# Predictions of a model fitted to DFT for possibly hypothetical materials

formula & symmetry & method & result \\
\hline
Ga$_{2}$Co$_{2}$MoHf & Pmn2$_{1}$ & ML-r²SCAN+rVV10 & K$_{0}$ 182 GPa \\
trigonal Ge$_{3}$N$_{4}$ (10-10)/orthorhombic InI (010), fit 2 & - & ML-r²SCAN+rVV10 with HSE06 band edges & valence band offset E$_{v}$(film) − E$_{v}$(substrate) -1.49 eV \\